Machine-learned estimates follow: all values approximate what the named method would give, and none is a calculation or measurement. Some random noise has been added.

The bulk-to-interface segregation energy obtained with ML-estimated r2SCAN for the Yb3Ge5/Ge(111) interface with an interstitial S atom (remark: an idealized interface) is -4.5 eV.
Density functional theory with ML-estimated r2SCAN puts the best-site segregation energy for an interface between HfGe2 (C49) and Si(110) containing the Co interstitial (remark: an idealized interface) at -2.2 eV.
The ML-estimated r2SCAN number for the interfacial dopant segregation energy of one Ru atom in an interstitial position at an interface site in the CoSi/Si(110) stack (remark: an idealized interface) is -2.8 eV.
The short answer is that the ML-estimated r2SCAN segregation energy (dopant energy at the best interface site minus that inside the semiconductor) for the B interstitial at the interface of Si(001) with an overlayer of La5Si3 (remark: an idealized interface) is about -2.38 eV.
Note that the ML-estimated r2SCAN segregation energy (energy change on moving the dopant from inside the semiconductor to its most stable interface site) for Sc at an interstitial site at the plane of contact between CoSi and Ge(001) (remark: an idealized interface) is about -2.5 eV.
Using ML-estimated r2SCAN, we find that the interface segregation energy (referenced to the dopant inside the semiconductor, negative if the best interface site attracts it) for the amorphous La2O3/Si(001) heterointerface hosting one Na atom in an interstitial position (remark: an idealized interface; a learned potential made the glass) is -2.2 eV.
If ML-estimated r2SCAN is used for H at an interstitial site where ScCu2Ga meets Ge(001) (remark: an idealized interface), the resulting interfacial segregation energy is about -1.13 eV.
The table lists the ML-estimated r2SCAN segregation energy per dopant atom for P on the Si sublattice at the TaSi2/SiGe(110) interface (remark: an idealized interface) as -0.9 eV.
If ML-estimated r2SCAN is used for substitutional P on the Si site at the interface of Si(001) with an overlayer of CuAl2 (remark: an idealized interface), the resulting minimum segregation energy (interface minus semiconductor interior, at the most favourable site) is -1.2 eV.
The predicted segregation energy (negative when the best interface site is more stable than a site inside the semiconductor) for PdSn on Si(111) with the Ni_i defect at the interface (remark: an idealized interface), using ML-estimated r2SCAN, is -1.2 eV.
As for an interstitial Ag atom at the Si(111) face beneath a layer of Ru (remark: an idealized interface), the best-site segregation energy with ML-estimated r2SCAN comes out at about -1.75 eV.
The value we adopt for the ML-estimated r2SCAN segregation energy (negative when the best interface site is more stable than a site inside the semiconductor) of Zn substituting for Si at an interface site in the amorphous Ga2O3/Si(001) stack (remark: an idealized interface; a learned potential made the glass) is 0.1 eV.
Within ML-estimated r2SCAN, the segregation energy (energy change on moving the dopant from inside the semiconductor to its most stable interface site) for S on a host lattice site at the interface that Si(110) forms with TaNi2Ga (remark: an idealized interface) comes to -1.7 eV.
For an extra Na atom between lattice sites where ZrSi meets Ge(110) (remark: an idealized interface), the solute segregation energy (energy with the dopant at its preferred interface site less that with it in the semiconductor) expected from ML-estimated r2SCAN is -1.4 eV.
At the ML-estimated r2SCAN level, the segregation energy per dopant atom for a single Ta interstitial at the junction of Yb (fcc) and Si(001) (remark: an idealized interface) is -1.0 eV.
The value we adopt for the ML-estimated r2SCAN best-site segregation energy of one Hf atom in an interstitial position at an interface site in the ZrSi2/SiGe(110) stack (remark: an idealized interface) is about -3.09 eV.
